| Compound | Space group | Functional | dip reflectance [%] |
|---|---|---|---|
| Rh6MgGa5 | Immm | ML-r2SCAN | 45 |
| Ir2SnCaBa | R3m, No. 160 | ML-r2SCAN | 42 |